# ML estimates for materials that may not exist

Formula  Symmetry  Theory  Remark  Result
interface between Pt3Sn(111) and PbF2(110) (fluorite type)  -  ML-r2SCAN+rVV10 with HSE06 band edges  -  n-SBH 2.9 eV
ScBrF  P4/nmm  ML-DFT-r2SCAN  -  m_e* 2.7 mₑ
AcGa3(11-23) slab  P63/mmc  ML-DFT-r2SCAN  -  work function 3.5 eV
junction between InAs0.5625P0.4375 and GaAs0.5Sb0.5 on a (001) InP substrate  -  ML-HSE06 + spin-orbit coupling  this method failed a lab check  hole barrier from InAs0.5625P0.4375 into GaAs0.5Sb0.5 -0.5 eV